Surrogate-model predictions for real and hypothetical materials (not simulated directly)

Q: What does ML-DD-RSH-CAM give for Br on S's site in Cu2ZnSiTe3S (space group Cm) (remark: further charges may be stable)?
A: The (0/-) CTL above the VBM is 1.18 eV.

Q: What does ML-r²SCAN with HSE06 band edges give for Rb vacancy in RbNaLaNbO5 (space group P4/nmm) (remark: further charges may be stable)?
A: The (0/-) CTL above the VBM is 1.11 eV.

Q: What does ML-r²SCAN with HSE06 band edges give for nitrogen replacing oxygen (N_O) in lanthanum vanadate (space group I4_1/a) (remark: further charges may be stable)?
A: The (0/-) CTL above the VBM is 2.13 eV.

Task: estimate the ML-r²SCAN with HSE06 band edges result for nitrogen replacing oxygen (NO) in magnesium orthogermanate (space group Imma) (remark: further charges may be stable).
Answer: (0/-) CTL above the VBM 2.65 eV

Task: estimate the ML-DD-RSH-CAM result for ruthenium replacing sulfur (RuS) in Ag2CdSnS4 (space group Pc) (remark: further charges may be stable).
Answer: (0/-) CTL above the VBM 1.79 eV

Task: estimate the ML-r²SCAN with HSE06 band edges result for F on O's site in LiN3·H2O (space group P63/mcm) (remark: further charges may be stable).
Answer: (0/-) CTL above the VBM 2.41 eV

Task: estimate the ML-r²SCAN with HSE06 band edges result for nitrogen replacing tellurium (NTe) in silicon ditelluride (space group I-42d) (remark: further charges may be stable).
Answer: (0/-) CTL above the VBM 0.10 eV

Q: What does ML-HSE06 hybrid DFT give for N on Se's site in SrCa2Se3 (space group P-3m1) (remark: further charges may be stable)?
A: The (0/-) CTL above the VBM is 1.07 eV.

Task: estimate the ML-HSE06 hybrid DFT result for magnesium on the antimony site (MgSb) in Mg2Sb2O7 (space group P2_1/c) (remark: further charges may be stable).
Answer: (0/-) CTL above the VBM 1.68 eV

Q: What does ML-r²SCAN with HSE06 band edges give for carbon replacing selenium (CSe) in AgScSe2 (space group P-3m1) (remark: further charges may be stable)?
A: The (0/-) CTL above the VBM is 0.25 eV.

Task: estimate the ML-HSE06 hybrid DFT result for scandium replacing indium (ScIn) in AgInGeTe4 (space group I-4) (remark: further charges may be stable).
Answer: (0/-) CTL above the VBM 1.34 eV

Q: What does ML-r²SCAN with HSE06 band edges give for copper on the barium site (CuBa) in NaBa2Cu3O6 (space group Fmmm) (remark: further charges may be stable)?
A: The (0/-) CTL above the VBM is 1.27 eV.